Estimates, from a fitted model

Table. ML-estimated refractive index.
Ca4EuAl3O10 = 1.78
BaH4SO6 = 1.55
Si2P2O = 2.58
Rb0.95K0.05Cl = 1.50
Mg0.55Ni0.45Fe2O4 = 2.29
Ba2Br2CoO6Se2 = 1.85
AgCeF4 = 1.61
K2SnH3Br9 = 1.77
Li2HgO2 = 1.99
Ca2(OAg)3I = 2.21
Y2Zn2GeO7 = 1.90
monoclinic K0.9Na0.1FeS2O8 (C2/m) = 1.69
NH4CoBr3 = 1.85
Cs6WN4 = 2.25
Cs5SnSb3 (Pnma) = 2.95
La2Zn6Ge4S17 = 2.39